Crystal	Symmetry	Functional	CIELAB lightness L*
Sr4Ca8Mg6Zn3Os3	I-4m2	ML-r2SCAN	81.8
Ag2ZnGa6	C2/m, No. 12	ML-r2SCAN	91.6
Ga4Fe5	Cmmm	ML-r2SCAN	78.1
U6ZnAs2	P-62m, No. 189	ML-r2SCAN	82.6
Sr2Cu13Si2Sn4	P2, No. 3	ML-r2SCAN	81.5
Sc2ZrSi2	P4/mbm, No. 127	ML-r2SCAN	73.0
Rh2CrSi	Fm-3m	ML-r2SCAN	76.5
HfZrCo2	P4/mmm, No. 123	ML-r2SCAN	72.9
Sc2ZrPd3	Cmmm, No. 65	ML-r2SCAN	73.0
Ca2Hf2CoCuAs4	R-3m, No. 166	ML-r2SCAN	69.0
Y2MgCu3	P-3m1, No. 164	ML-r2SCAN	75.2
Y2Ni4InP3	P-4m2, No. 115	ML-r2SCAN	73.2
Sr8Co3PIrAu2	P-1	ML-r2SCAN	72.1
CaSi12	I4/mmm, No. 139	ML-r2SCAN	72.2
Co2IrAl2B2	Cmmm, No. 65	ML-r2SCAN	71.2
ScPtCu	P2/m, No. 10	ML-r2SCAN	74.7